Predictions of a model fitted to DFT:

Task: estimate the ML-r2SCAN with HSE06 band edges result for iron replacing vanadium in cadmium metavanadate [C2/m] (remark: further charges may be stable).
Answer: (+/0) CTL above the VBM 1.04 eV

Q: What does ML-hybrid DFT (HSE06) give for a selenium vacancy in Pt3Nb2Se8 [Pbam] (remark: further charges may be stable)?
A: The (+/0) CTL above the VBM is 0.28 eV.

Task: estimate the ML-r2SCAN with HSE06 band edges result for indium replacing cadmium in MoAl6Cd4O16 [I-43m] (remark: further charges may be stable).
Answer: (+/0) CTL above the VBM 4.01 eV

Q: What does ML-hybrid DFT (HSE06) give for silicon replacing boron in boron nitride [P63/mmc] (remark: further charges may be stable)?
A: The (+/0) CTL above the VBM is 2.86 eV.

Q: What does ML-hybrid DFT (HSE06) give for cobalt replacing tungsten in cubic barium calcium tungstate (remark: further charges may be stable)?
A: The (+/0) CTL above the VBM is 0.72 eV.

Q: What does ML-hybrid DFT (HSE06) give for chlorine replacing oxygen in yttrium niobate [I41/a] (remark: further charges may be stable)?
A: The (+/0) CTL above the VBM is 3.92 eV.

Task: estimate the ML-r2SCAN+rVV10 with HSE06 band edges result for the iron self-interstitial in FeGeS3 [C2/m] (remark: further charges may be stable).
Answer: (+/0) CTL above the VBM 1.45 eV

Task: estimate the ML-r2SCAN with HSE06 band edges result for arsenic replacing sulfur in spinel magnesium scandium sulfide (remark: further charges may be stable).
Answer: (+/0) CTL above the VBM 0.96 eV

Q: What does ML-r2SCAN with HSE06 band edges give for chlorine replacing oxygen in zinc carbonate [R-3c] (remark: further charges may be stable)?
A: The (+/0) CTL above the VBM is 4.19 eV.

Q: What does ML-hybrid DFT (HSE06) give for a calcium-on-titanium antisite defect in Ti3Y2Ca3O12 [Ia-3d] (remark: further charges may be stable)?
A: The (+/0) CTL above the VBM is 1.25 eV.

Q: What does ML-hybrid DFT (HSE06) give for iodine replacing tellurium in Cd3TeS2 [Fdd2] (remark: further charges may be stable)?
A: The (+/0) CTL above the VBM is 1.69 eV.

Q: What does ML-hybrid DFT (HSE06) give for lanthanum replacing barium in monoclinic barium orthotitanate (remark: further charges may be stable)?
A: The (+/0) CTL above the VBM is 4.80 eV.

Q: What does ML-DD-RSH-CAM give for a potassium-on-oxygen antisite defect in K3SbO4 [P2/c] (remark: further charges may be stable)?
A: The (+/0) CTL above the VBM is 4.79 eV.

Q: What does ML-hybrid DFT (HSE06) give for a cobalt vacancy in GaCo2Ta2Sb [I-42d] (remark: further charges may be stable)?
A: The (+/0) CTL above the VBM is 1.16 eV.

Q: What does ML-r2SCAN with HSE06 band edges give for O on P's site in RuP3 [P-1] (remark: further charges may be stable)?
A: The (+/0) CTL above the VBM is 1.23 eV.

Task: estimate the ML-r2SCAN with HSE06 band edges result for hafnium replacing titanium in TiLa2O5 [Pnma] (remark: further charges may be stable).
Answer: (+/0) CTL above the VBM 0.88 eV

Q: What does ML-DD-RSH-CAM give for chlorine replacing oxygen in VAlMgBaO5 [Fdd2] (remark: further charges may be stable)?
A: The (+/0) CTL above the VBM is 2.57 eV.

Q: What does ML-hybrid DFT (HSE06) give for Se on Sb's site in Ca5Ga2Sb6 [Pbam] (remark: further charges may be stable)?
A: The (+/0) CTL above the VBM is 0.34 eV.

Task: estimate the ML-hybrid DFT (HSE06) result for praseodymium replacing strontium in SnSr2 [Pnma] (remark: further charges may be stable; 4f levels left out).
Answer: (+/0) CTL above the VBM 0.59 eV

Task: estimate the ML-r2SCAN with HSE06 band edges result for Zn on S's site in BeZnS2 [P-4m2] (remark: further charges may be stable).
Answer: (+/0) CTL above the VBM 2.29 eV

Q: What does ML-hybrid DFT (HSE06) give for Al on Ag's site in Ag2HfAs2O6 [C2/m] (remark: further charges may be stable)?
A: The (+/0) CTL above the VBM is 1.90 eV.

Q: What does ML-r2SCAN+rVV10 with HSE06 band edges give for molybdenum replacing cadmium in BeCd4Se5 [I-4] (remark: further charges may be stable)?
A: The (+/0) CTL above the VBM is 1.31 eV.

Q: What does ML-r2SCAN with HSE06 band edges give for carbon replacing arsenic in IrRhTi2As2 [Pm] (remark: further charges may be stable)?
A: The (+/0) CTL above the VBM is 0.26 eV.

Task: estimate the ML-hybrid DFT (HSE06) result for a fluorine-on-oxygen antisite defect in PtAl2O4F2 [Pnma] (remark: further charges may be stable).
Answer: (+/0) CTL above the VBM 2.14 eV

Task: estimate the ML-hybrid DFT (HSE06) result for Pb on Bi's site in BiPO4 [P21/m] (remark: further charges may be stable).
Answer: (+/0) CTL above the VBM 0.94 eV

Q: What does ML-hybrid DFT (HSE06) give for nitrogen replacing oxygen in Pt2Ra5O9 [P321] (remark: further charges may be stable)?
A: The (+/0) CTL above the VBM is 0.27 eV.

Q: What does ML-hybrid DFT (HSE06) give for Sc on Zn's site in ScZnAsO [P4/nmm] (remark: further charges may be stable)?
A: The (+/0) CTL above the VBM is 1.16 eV.

Task: estimate the ML-r2SCAN with HSE06 band edges result for hydrogen replacing sulfur in AlGaSrS4 [P4/nbm] (remark: further charges may be stable).
Answer: (+/0) CTL above the VBM 2.52 eV

Task: estimate the ML-hybrid DFT (HSE06) result for a nitrogen vacancy in CsSi6N8 [Imm2] (remark: further charges may be stable).
Answer: (+/0) CTL above the VBM 2.97 eV

Task: estimate the ML-r2SCAN with HSE06 band edges result for arsenic replacing germanium in GeSi7 [P-43m] (remark: further charges may be stable).
Answer: (+/0) CTL above the VBM 0.93 eV

Q: What does ML-DD-RSH-CAM give for a phosphorus-on-indium antisite defect in Ga3InP4 [P-43m] (remark: further charges may be stable)?
A: The (+/0) CTL above the VBM is 1.41 eV.

Task: estimate the ML-hybrid DFT (HSE06) result for interstitial H in GaNbO4 [P3121] (remark: further charges may be stable).
Answer: (+/0) CTL above the VBM 4.50 eV